Estimates, from a fitted model

For each compound: ML-estimated thermal conductivity [W/(m K)]; ML-estimated formation enthalpy [eV/atom]
Cr1 Hf2 Sr1 = 6.0, 0.06
Cs2 S3 Te1 (P21/c) = 0.59, -0.88
Be2 Ca1 Sb2 = 7.3, -0.43
Sc1 Si1 Te3 = 1.81, -0.80
ZnSnP0.1As1.9 = 3.48, -0.24
Rb2Zn5In2Ga2Sb8 = 1.32, -0.26
Ag4 As3 O5 Se3 Yb1 = 0.81, -1.00
Bi2 Cd2 Rh1 = 12.1, -0.17